Estimates for ideal, clean interfaces

Within ML-r²SCAN+rVV10, Pnma Sr2Ge(001) on F-43m BeTe(100) is found to have a work of separation of 1.26 J/m².
Within ML-r²SCAN+rVV10, In(101) on Ti-ended Ti2AlC(0001) (211 MAX structure) (remark: this method has passed no lab check, and failed one on pairs that react) is found to have a work of separation of 3.16 J/m².
RbTmO2(0001) (R-3m) covered by B13C2(0001) (R-3m) was studied in ML-r²SCAN+rVV10 (remark: this method failed a lab check: work of separation), where its work of separation equals 0.56 J/m².
Within ML-r²SCAN+rVV10, ZrB2(10-11) (P6/mmm) covered by Er(0001) (P63/mmc) is found to have a work of separation of 3.22 J/m².
Nb3Pt(110) (Pm-3n) covered by Sc3InN(110) (Pm-3m) was studied in ML-r²SCAN+rVV10, where its work of separation equals 3.33 J/m².
YScO3(110) (Pnma) covered by Nb4AlC3(0001) (P63/mmc) was studied in ML-r²SCAN+rVV10 (remark: this method failed a lab check: work of separation), where its work of separation equals 1.85 J/m².
Within ML-r²SCAN+rVV10, Im-3m V(100) on Fd-3m NdMg2(111) is found to have a work of separation of 2.77 J/m².
Within ML-r²SCAN+rVV10, SiTe2(01-11) (P-3m1) covered by NiSi2(111) (Fm-3m) is found to have a work of separation of 0.89 J/m².
IrF3(10-14) (R-3c) covered by Cs2SnCl6(100) (Fm-3m) was studied in ML-r²SCAN+rVV10, where its work of separation equals 0.79 J/m².
Fd-3m MgSc2S4(110) on Pnma Ca2Ge(011) was studied in ML-r²SCAN+rVV10, where its work of separation equals 1.49 J/m².
Within ML-r²SCAN+rVV10, tetragonal zirconia-type HfO2(101) with a Pb(001) overlayer (remark: this method failed a lab check: a work of adhesion's change between two substrates) is found to have a work of separation of 0.44 J/m².
SiO2(101) (P41212) covered by Al(111) (Fm-3m) was studied in ML-r²SCAN+rVV10 (remark: this method failed a lab check: work of separation), where its work of separation equals 2.01 J/m².